ML-DFT-r2SCAN gives a pair of Ga_Cu and Cu_Ga antisite defects in Cu1 Ga1 Se1 Te1 (I2_12_12_1) (charge: 0) an E_f (close antisite pair) of 0.74 eV.
ML-DFT-r2SCAN gives a pair of Al_Mg and Mg_Al antisite defects in Al1 Ca1 Mg1 (Imma) (charge: 0) an E_f (close antisite pair) of 0.22 eV.
ML-DFT-r2SCAN predicts that a pair of Rh_H and H_Rh antisite defects in H8 Li6 Rh1 (Fm-3m) (charge: 0) has an E_f (close antisite pair) of 2.17 eV.
ML-r2SCAN+U gives the Ca–V exchange defect in Ca1 Sn12 V7 (Im-3) (charge: 0) an E_f (close antisite pair) of 1.78 eV.